hexagonal Ga₈O₃₃Sc₄V₆ (P6₃cm), 300 K by ML-r2SCAN+U => lattice thermal conductivity without isotope scattering 3.6 W/m-K
orthorhombic Cu₂H₂₂C₂₀O₇ (C222₁) by ML-HSE => estimated electronic band gap 3.46 eV
YCu5 on 4H-SiC(000-1) by ML-r²SCAN => interfacial energy 1.34 J/m²
orthorhombic AcNSb₂Sr₃ (Immm), Ho_Sr by ML-HSE (remark: further charges may be stable; 4f levels left out) => (1+/0) defect level above the top of the valence band 1.02 eV
amorphous Sr74Zn26 oxynitride with 20% N by ML-r²SCAN (remark: a learned potential made the glass) => static dielectric constant ε0 14.8
non-crystalline tantalum silicon aluminum titanium oxide (Ta₀.₄Si₀.₃₄Al₀.₂Ti₀.₀₆O₂.₁) by ML-r²SCAN (remark: a learned potential made the glass) => static dielectric constant ε0 9.1
wadeite-type HfO₉Rb₂Si₃, Rb interstitial migration, ion charge: 1, path: the easiest by ML-HSE06 on a learned potential's paths => migration energy 1.10 eV
tetragonal Ge₃O₁₂PdSi₂ (I4₁/a) by ML-HSE => ε_inf 4.07
Zr₀.₆Ta₀.₄S₂.₂/MoTe₂ monolayer insulator-semiconductor interface by ML-r2SCAN with hybrid band edges (remark: a learned potential made the glass; this method failed a lab check) => conduction band offset (Zr₀.₆Ta₀.₄S₂.₂ relative to MoTe₂) 0.42 eV
orthorhombic AsClO₂Pb (P2₁2₁2₁), 300 K by ML-r²SCAN => lattice thermal conductivity without isotope scattering 0.70 W/m-K
RbLiNpSe3 (Cmcm) by ML-r2SCAN+rVV10 => effective mass (holes) 3.19 mₑ
monoclinic Ca₂Rh₂Si (C2/c) by ML-r²SCAN => modulus of rigidity 33.8 GPa
AuTaO4 (P21/c) by ML-r2SCAN+rVV10 => conduction-band effective mass 0.71 mₑ
Ba₂NF(0001) on top of Bi₂Se₃(0001) by ML-r2SCAN+rVV10 with HSE06 band edges => VBO (Ba₂NF relative to Bi₂Se₃) 0.77 eV
non-crystalline Te-Sb-Cr-Zr (18 at.% Sb, 15 at.% Cr and 14 at.% Zr, balance Te) by ML-r2SCAN+rVV10 (remark: a learned potential made the glass) => Young's modulus 30.8 GPa
In0.6875Ga0.3125As/In0.5Al0.375Ga0.125As on GaSb(001) by ML-HSE06+SOC (remark: this method failed a lab check) => CBO (In₀.₅Al₀.₃₇₅Ga₀.₁₂₅As relative to In₀.₆₈₇₅Ga₀.₃₁₂₅As) 0.46 eV
Pm-3m BaMoO3(111) on P-3m1 Rb2PtC2(10-10) by ML-r2SCAN+rVV10 with HSE06 band edges (remark: this method failed a lab check) => electron barrier height 0.49 eV
triclinic O₆RuSr₄ (P1̄), V_Sr×, under strontium-rich conditions by ML-r²SCAN => energy of formation 4.45 eV
antimonene monolayer contacted by Ru(112̄0) by ML-r2SCAN+rVV10 => Wad (unrelaxed) 4.67 J/m²
monolayer PdSe2 on TiC(100) by ML-r2SCAN+rVV10 with HSE06 band edges (remark: this method failed a lab check) => electron barrier height 0.93 eV
monoclinic Pd₃Y₅ (C2/m), V_Pd×, under palladium-rich conditions by ML-r²SCAN => energy of formation 2.27 eV
tetragonal As₂CoLaNi (P4/nmm), Co interstitial migration, ion charge: 2, path: the easiest by ML-r2SCAN+rVV10 on a learned potential's paths => migration energy 0.86 eV
MgHfW3Ru5 (P63mc), neutral Ru vacancy, Ru-rich by ML-r²SCAN => energy of formation 1.99 eV
amorphous Ti0.5Zr0.5O1.71N0.19 on 4H-SiC by ML-r2SCAN with hybrid band edges (remark: a learned potential made the glass; this method failed a lab check) => conduction band offset (Ti₀.₅Zr₀.₅O₁.₇₁N₀.₁₉ relative to 4H-SiC) -0.44 eV